# ML estimates for real and hypothetical materials

With ML-r2SCAN+rVV10, we obtain for amorphous aluminum germanium hafnium oxide (Ge/(Al+Ge+Hf) = 0.3, Hf/(Al+Ge+Hf) = 0.18) (remark: a learned potential made the glass) a mean bond length of 1.880 Å.

With ML-r2SCAN+rVV10 shifted to the HSE06 gap, we obtain for Ba<sub>2</sub>AlCrTe<sub>5</sub> in Cmc2<sub>1</sub>, orthorhombic a refractive index at 589 nm (along c) of 3.13.